Surrogate-model predictions

1. wurtzite BeO, Cu_Be-H_i complex: ML-estimated HSE06 (remark: shallow levels aren't counted) energy of the +2/+1 transition below the conduction band bottom 9.36 eV
2. sapphire (Al2O3), Be substituting for Al next to Te on the O site: surrogate HSE06 binding energy (positive if they attract) (Be_Al(+1) + Te_O(+2) → Be_Al–Te_O(+3)) 3.67 eV
3. bulk 2H-MoS2, C on S's site next to interstitial Cu: estimated HSE06 binding energy (positive if they attract) (C_S(-1) + Cu_i(0) → C_S–Cu_i(-1)) 1.96 eV
4. wurtzite AlN, Fe on the Al sublattice and In substituting for Al side by side: ML-predicted HSE06 stabilization energy of the pair in Fe_Al(+1) + In_Al(0) → Fe_Al–In_Al(+1) 0.04 eV
5. Sc2O3 (space group Ia-3), vacancy-assisted C on O sites (with V_O) in charge state -2, bixbyite: ML-HSE06 long-range migration barrier 3.05 eV
6. MgO (space group Fm-3m), Zn on the Mg site paired with the Mg vacancy: ML-predicted HSE06 defect-pair binding energy for Zn_Mg(0) + v_Mg(-1) → Zn_Mg–v_Mg(-1) 0.86 eV
7. rutile GeO2 (space group P42/mnm), Se on O's site next to Zr on Ge's site: ML-HSE06 binding energy evaluated at the valence band's top 0.61 eV
8. monoclinic ZrO2 (space group P21/c), extra Mn atom between lattice sites as a nearest neighbour of interstitial Cr: ML-estimated HSE06 reaction energy gain for Cr_i(+1) + Mn_i(+1) → Cr_i–Mn_i(+2) 0.36 eV
9. β-Ga2O3, Ag in place of one Ga atom next to F at an O site: surrogate HSE06 (remark: shallow levels aren't counted) +1/0 level, VBM-referenced 1.01 eV
10. silicon, C_i-Co_i complex: estimated HSE06 fixed-charge binding energy (q = +1) 0.99 eV
11. cubic diamond (C), Sc occupying one C site adjacent to Au substituting for C: ML-HSE06 (remark: shallow levels aren't counted) thermodynamic -1/-2 level above the valence band 3.63 eV
12. polar orthorhombic HfO2, W on the Hf sublattice directly beside La on the Hf sublattice: ML-predicted HSE06 (remark: shallow levels aren't counted) distance of the -5/-7 level below the conduction band 0.16 eV
13. hafnon, HfSiO4, interstitial C, q = 0: ML-estimated r2SCAN kinetic barrier to long-range diffusion 1.67 eV
14. zinc-blende GaAs, complex of F at an As site and interstitial Cr: ML-estimated HSE06 stabilization energy of the pair in F_As(-2) + Cr_i(0) → F_As–Cr_i(-2) 1.32 eV
15. In0.5Ga0.5As, with In and Ga in alternate (001) planes (the real alloy is mostly random), one Y atom in place of a host In atom and a vacancy on the In sublattice on neighbouring sites: ML-estimated HSE06 binding energy with pair and constituents neutral 0.23 eV
16. zinc-blende InP, Mg_In substitutional defect directly beside Al substituting for In: ML-HSE06 binding energy (Fermi level at mid-gap) -0.01 eV
17. 4H-SiC, niobium substituting for silicon paired with interstitial fluorine: estimated HSE06 (remark: shallow levels aren't counted) energy of the +2/0 transition below the conduction band bottom 2.46 eV
18. h-BN (space group P63/mmc), first-neighbour pair formed by Si substituting for B and Zn substituting for B: estimated HSE06 (remark: shallow levels aren't counted) (0/-1) level measured from the valence band maximum 4.27 eV
19. wurtzite ZnO, Y on Zn's site next to interstitial Zn: surrogate HSE06 (remark: shallow levels aren't counted) transition level for +2/+1 relative to the VBM 2.21 eV
20. wurtzite GaN, complex of barium replacing a gallium atom and tin at a gallium site: ML-HSE06 binding energy (positive if they attract) (between neutral defects) 2.63 eV
21. rhombohedral LaAlO3 (space group R-3c), As_Al-W_La pair: ML-HSE06 (remark: shallow levels aren't counted) ε(+1/0) referenced to the valence band edge 4.05 eV
22. diamond-cubic Ge (space group Fd-3m), nearest-neighbor pair of In on the Ge site and Cl in place of one Ge atom: ML-HSE06 binding energy of the neutral pair 1.84 eV
23. bixbyite In2O3, C(i) carrying total charge +2: surrogate HSE06 activation energy for migration 1.65 eV
24. Hf0.5Zr0.5O2 in hafnia's polar orthorhombic form, with Hf and Zr in alternate (001) planes, S occupying one O site and Zn substituting for Zr on neighbouring sites: ML-estimated HSE06 fixed-charge binding energy (q = +6) 3.82 eV